Output of a DFT surrogate for real and hypothetical materials.

formula; symmetry; case; theory; remark; E_vac − E_VBM [eV]
Rb3GaAs2; C2/c; (100) facet, from the bulk band edges; ML-HSE06; -; 2.30
CaZnSeS; P3m1; (11-20) facet, from the bulk band edges; ML-HSE06; -; 5.28
Zn8HfSn15O40; Cm; (110) surface, from the bulk band edges; ML-HSE06; -; 8.15
BaZnSiO4; Pna2_1; (120) facet, from the bulk band edges; ML-HSE06; -; 7.17
Ba7Pd(BO3)6; R-3; (11-20) facet, from the bulk band edges; ML-HSE06; -; 4.67
DyAc(BO3)2; R-3; (01-12) surface, from the bulk band edges; ML-HSE06; 4f levels left out; 7.77
ordered Hg0.5Zn0.5Te; I-42d; (001) facet, from the bulk band edges; ML-r²SCAN+rVV10; -; 5.02
MgCdBe2Se4; I-42m; (001) surface, from the bulk band edges; ML-HSE06; -; 6.28
CaSeO3; P2_1/c; (001) facet, from the bulk band edges; ML-HSE06; -; 6.77
As; Pnnm; (011) surface, from the bulk band edges; ML-r2SCAN; -; 4.96
MgHfF6; R-3; (0001) facet, from the bulk band edges; ML-HSE06; -; 11.97
Cu2ScGaO4; P-3m1; (0001) facet, from the bulk band edges; ML-HSE06; -; 5.32